Estimated by a model fitted to DFT

Within surrogate r2SCAN, Sn atom at an interstitial site [+4] in rhombohedral YOF is found to have a rate-limiting migration barrier of 2.45 eV.

A nearest-neighbor pair of an extra, interstitial Ni atom and a Mg_Hf substitution in baddeleyite-type HfO2 was studied in ML-predicted HSE06 (remark: shallow levels aren't counted), where its E(+2/+1) − E_VBM equals 0.21 eV.

Substitutional Cl on the Si site paired with the Fe interstitial at nearest-neighbour distance in diamond cubic Si [Fd-3m] was studied in ML-estimated HSE06, where its binding energy (positive if they attract) (Cl_Si(0) + Fe_i(0) → Cl_Si–Fe_i(0)) equals 1.17 eV.

Within estimated HSE06, the Ag_Zr-Ge_Zr complex in monoclinic ZrO2 is found to have a binding energy (positive if they attract) (Fermi level at mid-gap) of 0.47 eV.

Pd on Si's site next to Pt on Si's site in zinc-blende SiGe [F-43m] (an ordered alloy) was studied in ML-estimated HSE06, where its binding energy (positive if they attract) (Pd_Si(0) + Pt_Si(+1) → Pd_Si–Pt_Si(+1)) equals 0.3 eV.

Within surrogate r2SCAN, Sc_Si bound to a nearest-neighbour Si vacancy in charge state -1 in 3C-SiC is found to have a kinetic barrier to long-range diffusion of 4.44 eV.

The nearest-neighbour pair of Zr on the Mo sublattice and substitutional S on the Mo site in molybdenite (MoS2) [P63/mmc] was studied in estimated HSE06 (remark: shallow levels aren't counted), where its transition level below conduction band (-1/-2) equals 1.19 eV.

The In interstitial adjacent to the Al_In substitutional defect in zinc-blende InP was studied in ML-estimated HSE06, where its binding energy (positive if they attract) (Fermi level at the valence band's top) equals 0.26 eV.

The Sn_Ga substitutional defect in the first coordination shell of substitutional Zr on the Ga site in In0.5Ga0.5As, with In and Ga in alternate (001) planes (the real alloy is mostly random) was studied in surrogate HSE06, where its binding energy in the neutral charge state equals -0.26 eV.

The P_Ge-Ti_Ge pair in hexagonal GeO2 was studied in ML-estimated HSE06, where its neutral-state association energy equals 0.27 eV.

A missing Hf atom beside a Sb_Si substitution in zircon-type HfSiO4 was studied in estimated HSE06 (remark: shallow levels aren't counted), where its E(-3/-5) − E_VBM equals 5.89 eV.

Within ML-HSE06, the Ga_Si-Na_Si pair in β-Si3N4 [P63/m] is found to have a fixed-charge binding energy (q = -1) of 0.33 eV.